ML estimates for known or invented materials (not first-principles results).

Calculations on a crystalline OsRu/a-Al$_2$O$_3$ stack with ML-r²SCAN (remark: a learned potential made the glass; this method failed a lab check) yield an effective work function of 4.93 eV.